Machine-learning estimates, not calculations

[estimated r²SCAN+rVV10] tetragonal ZnF2(100) deposited on wolframite-type ZnWO4(010): interface separation energy = 0.7 J/m^2
[estimated r²SCAN+rVV10] tetragonal Sn(110) deposited on tetragonal BaHI(001) (remark: this method failed a lab check: work of separation): interface separation energy = 0.2 J/m^2
[estimated r²SCAN+rVV10] tetragonal Bi2O2Se(112) deposited on tetragonal MnO2(100): interface separation energy = 0.7 J/m^2
[estimated r²SCAN+rVV10] L12 ThRh3(110) deposited on cubic CdS(110) (remark: this method failed a lab check: work of separation): interface separation energy = 2.5 J/m^2
[estimated r²SCAN+rVV10] orthorhombic Ta5B6(111) deposited on cubic PbS(100) (remark: this method failed a lab check: work of separation): interface separation energy = 2 J/m^2
[estimated r²SCAN+rVV10] hexagonal PbI2(0001) deposited on hexagonal Sr3GaN3(0001): interface separation energy = 0.4 J/m^2
[estimated r²SCAN+rVV10] monoclinic ZrTe3(001) deposited on hexagonal close-packed Os(0001): interface separation energy = 1.7 J/m^2
[estimated r²SCAN+rVV10] Pm-3n Nb3Sn(100) on P42/n Hf3Ge(100): interface separation energy = 4.2 J/m^2
[estimated r²SCAN+rVV10] cubic LaPd3(100) deposited on TiAl3-type NbGa3(001): interface separation energy = 3.5 J/m^2
[estimated r²SCAN+rVV10] tetragonal BaMoO4(001) deposited on t-ZrO2(001): interface separation energy = 1.3 J/m^2
[estimated r²SCAN+rVV10] B2 PrCd(110) deposited on tetragonal Pt2Si(101): interface separation energy = 2.9 J/m^2
[estimated r²SCAN+rVV10] WC-type ZrTe(11-20) deposited on TaN(10-11) [P-6m2]: interface separation energy = 2.8 J/m^2
[estimated r²SCAN+rVV10] CaFe2O4-type SrY2O4(100) deposited on CrVO4-type InVO4(010): interface separation energy = 0.8 J/m^2
[estimated r²SCAN+rVV10] bcc Cr(100) deposited on hexagonal ZrNi3(10-10): interface separation energy = 3.8 J/m^2
[estimated r²SCAN+rVV10] cubic YB6(110) deposited on hexagonal Ti(0001): interface separation energy = 4.5 J/m^2
[estimated r²SCAN+rVV10] tetragonal Ta2Ni(110) deposited on B32 LiGa(110): interface separation energy = 3.1 J/m^2
[estimated r²SCAN+rVV10] hexagonal NbAu2(11-20) deposited on antifluorite Ir2P(110): interface separation energy = 3.7 J/m^2
[estimated r²SCAN+rVV10] Pnma Ca3AsN(110) on Cmcm BaPdS2(010): interface separation energy = 0.9 J/m^2
[estimated r²SCAN+rVV10] cubic BaMoO3(111) deposited on cubic Ta3Al2C(100): interface separation energy = 3.2 J/m^2
[estimated r²SCAN+rVV10] Os(0001) on ThO2(111) (remark: this method failed a lab check: a work of adhesion's change between two substrates): work of interfacial separation per unit area = 1.2 J/m^2
[estimated r²SCAN+rVV10] hexagonal WC(10-11) deposited on Cu3Au-type VIr3(100): interface separation energy = 5.6 J/m^2
[estimated r²SCAN+rVV10] cubic Cu3NbS4(110) deposited on cubic ScPdSb(110): interface separation energy = 1.4 J/m^2
[estimated r²SCAN+rVV10] I41/amd GdVO4(100) on P63/mmc GaS(0001): interface separation energy = 0.3 J/m^2
[estimated r²SCAN+rVV10] cubic LaZn(110) deposited on tetragonal SnO(001) (remark: this method failed a lab check: work of separation): interface separation energy = 0.8 J/m^2